Machine-learning estimates for materials that may not exist.

Si0.53125Ge0.46875/Ge interface, (110) orientation, at the in-plane lattice constant of GaAs by ML-HSE06 + SOC (remark: this method failed a lab check) -> hole barrier from the first layer into the second -0.35 eV
CdSe/Al0.5Ga0.5As0.625Sb0.375 on GaAs(001) by ML-HSE06 + SOC (remark: this method failed a lab check) -> hole barrier from the first layer into the second -0.98 eV